A fitted model's guesses for materials that may not exist (not calculations)

ML-HSE06 gives the Co_Cu defect in CuNiSbS3 (P2_12_12_1) (remark: further charges may be stable) a trap level Et − Ev (0/+1) of 0.87 eV.

ML-r2SCAN+rVV10 with HSE06 band edges predicts that the Cr_Cd defect in ordered Hg0.25Cd0.75S (P-43m) (remark: further charges may be stable) has a trap level Et − Ev (0/+1) of 1.02 eV.